Throughout this document, values are a machine-learned model's estimates of what the named functional would produce, not calculations or measurements. Some random noise has been added.

Entry for the Cd(0001)-on-FeSi-type RhSi(001) interface carrying S at 6.4 atoms per nm² (remark: this method has passed no lab check, and failed one on pairs that react): ML-r2SCAN+rVV10 relaxed work of separation = 1.0 J/m2.
The ML-HSE06 data give the total association energy (energy released when the vacancy and all dopants come together, all species neutral) for the dopant-decorated vacancy BiN3V in germanium as about 7.0 eV.
We report the ML-HSE06 binding energy for a defect pair in monolayer WSe2 with the Te-on-Se substitution next to Br substituting for Se (remark: all defects neutral) as 0.9 eV.
The ML-r2SCAN dopant segregation energy (positive if the dopant prefers the semiconductor interior to every interface site) for the Ti5Si3/Ge(110) interface with the Pt interstitial (remark: an idealized interface) is -2.6 eV.
For the film-substrate work of separation (including relaxation, with the impurity remaining on the surface where it is more stable) for Bi(0001)/rock salt-type MgO(001) with N at an areal density of 5.7 nm^-2 between film and substrate (remark: not checked against measurements), the ML-r2SCAN value is 0.1 J/m2.
With the ML-r2SCAN functional, the energy of segregation (dopant at the optimal interface site minus dopant in the semiconductor) for K on Si(111) with a single Fe interstitial at the interface (remark: an idealized interface) works out to -1.07 eV.
Note on the interface between Au(111) and NbN(001) (rock salt structure) containing S at 0.19 monolayer coverage (remark: this method has passed no lab check, and failed one on pairs that react): impurity-modified work of separation with ML-r2SCAN+rVV10 is 1.0 J/m².
ML-HSE06 | Ru substituting for Si as a nearest neighbour of one Se atom in place of a host Si atom in SiGe (F-43m) | defect binding energy (pair and separate parts all uncharged, positive means bound) | 1.5 eV
If ML-HSE06 is used for a defect pair in litharge-type SnO with Si substituting for O next to one B atom in an interstitial position (remark: all defects neutral), the resulting pair binding energy is 1.5 eV.
ML-r2SCAN predicts the impurity-modified work of separation for the V(110)/rhombohedral oxyfluoride-type YOF(0001) interface after the addition of O at 0.25 monolayer coverage (remark: not checked against measurements) to be 0.70 J/m².
The short answer is that the ML-HSE06 pair dissociation energy (energy needed to split the neutral pair into isolated neutral defects) for the nearest-neighbour pair of the Ag_i defect and the F interstitial in La2O3 (P-3m1) is about 3.3 eV.
For Ru(0001) on delafossite-type PdCoO2(01-12) with 5.8e14 atoms/cm² of Al trapped beneath the film (remark: not checked against measurements), the separation energy per unit area (after relaxation, impurity kept on the side that minimizes the energy) expected from ML-r2SCAN is 1.99 J/m².
The predicted dopant segregation energy (positive if the dopant prefers the semiconductor interior to every interface site) for amorphous HfTiO4 on Si(001) with the S interstitial at the interface (remark: an idealized interface; a learned potential made the glass), using ML-r2SCAN, is about -2.02 eV.
Turning to a single N interstitial bound to a single S4V defect in silicon, the ML-HSE06 trapping energy (energy released when the neutral cluster binds one more neutral interstitial) amounts to -1.6 eV.
[ML-r2SCAN] The dopant segregation energy (positive if the dopant prefers the semiconductor interior to every interface site) for a single N atom replacing Si in the interfacial region of Er5Si3 (Mn5Si3 type)/Si(001) (remark: an idealized interface) is about -2.8 eV.
